Na3MgTaO5(2-11) surface in P-1; ML-r²SCAN+rVV10; valence band maximum below the vacuum level 4.8 eV
La6GaCo2GeS14 in Cmm2; ML-r2SCAN; electron effective mass m* 9 m0
Cu2CdSiTe2S2 in C2; ML-r2SCAN; optical dielectric constant 9
Be7Si2O11 in P21; ML-HSE06 with spin-orbit coupling where it matters, over all directions; electron effective mass m* 0.5 m0
Ru in P63/mmc, dilute Ni impurity; ML-r2SCAN; solution energy relative to the elemental solute 0.5 eV
YSc2AuN(111) surface in P4/mmm; ML-PBEsol; work function 3.5 eV
MgSc3Ti9N14 in R3; ML-r2SCAN; estimated VBM–CBM gap 0.0 eV
MgWO4·H2O in Pnma, N replacing O; ML-r²SCAN with HSE06 band edges (remark: further charges may be stable); trap level E_t − E_v (+1/0) 1.7 eV
amorphous tantalum-zirconium-antimony (45 at.% Ta, 20 at.% Zr and 35 at.% Sb); ML-r²SCAN+rVV10 (remark: a learned potential made the glass); elastic modulus (E) 99 GPa
Th3Sb2Ge4 in C2/m; ML-r2SCAN; bulk modulus B_0 83 GPa
melt-quenched amorphous Sr17.2Al11.9Si6.6Ti5.3O58.9; an ML model of a learned potential; mass density (ρ) 3.6 g/cm³
BaTiTeO6 in P-31c; ML-GW (G₀W₀@r²SCAN); estimated VBM–CBM gap 5.0 eV
Gd3AlO6 in R-3; ML-r²SCAN+rVV10, with HSE06's ε∞; static dielectric constant ε_0 14
LaYAl2 in Fm-3m, (331) surface; ML-r2SCAN; specific surface energy 1.1 J/m2
Zr8CoPd6Au2Pb8(101) surface in P-42m; ML-PBEsol; specific surface energy 1.4 J/m2
Mn3Te4(31-2) surface in C2/m; an ML model of the study of adsorption in HSE06+D4 (starting from r²SCAN's structures); H adsorption energy (HSE06+D4) 0.4 eV
ZnC6O8Br2·2H2O(11-1) surface in C2/c; ML-r²SCAN+rVV10; valence band maximum below the vacuum level 6.7 eV
Rh(001) on Sr-ended SrHfO3(101) (orthorhombic perovskite structure); ML-r²SCAN+rVV10 (remark: this method failed a lab check); ideal work of separation 1.4 J/m2
ZnCdCl2F2(10-1) surface in P-1; ML-r2SCAN; specific surface energy 0.2 J/m2
Ag host with Tc solute at T = 650 K; ML-r2SCAN; grain-boundary segregation free energy ΔG_seg 0.0 eV
Pt3Ru on amorphous Al2O3 with 7 O/nm² between them; ML-r2SCAN (remark: a learned potential made the glass); unrelaxed W_ad 1.6 J/m2
melt-quenched amorphous Zn26.3Mg12.9Al8.6O52.2; ML-r²SCAN+rVV10 (remark: a learned potential made the glass); elastic modulus (E) 103 GPa
Sc(0001)–MoTe2 monolayer interface; ML-r²SCAN+rVV10 with HSE06 band edges (remark: this method failed a lab check); n-type SBH 0.6 eV
Li3AlS2 in P-3m1, at 300 K; ML-r²SCAN+rVV10; k_L (no isotope scattering) 3 W/mK
YMg2Au4In(0001) surface in R-3m; ML-r2SCAN; specific surface energy 0.9 J/m2
FrRbCd2F6 in P4/mmm; ML-r2SCAN; effective mass of holes 1.2 m0
interface between Ga(010) and fluorite-type CaF2(110); ML-r²SCAN+rVV10 with HSE06 band edges; n-type SBH 4.2 eV
Y3Ni4P4 in Immm; ML-r2SCAN; formation energy per atom -1.2 eV atom⁻¹
interface between Ni(001) and wurtzite-type AlN(10−10); ML-r²SCAN+rVV10 with HSE06 band edges; n-type SBH 3.2 eV
Tb5Ge3C in P63/mcm; ML-r2SCAN; room-temperature resistivity 219 micro-ohm cm
Ti28Al7Si7Mo3N18 in P-6m2; ML-r2SCAN; bulk modulus B_0 198 GPa
melt-quenched amorphous arsenic-tellurium-sulfur (4 at.% As, 85 at.% Te and 11 at.% S); ML-r²SCAN with HSE06's shift (remark: a learned potential made the glass; this method failed a lab check); estimated Tauc band gap 0.5 eV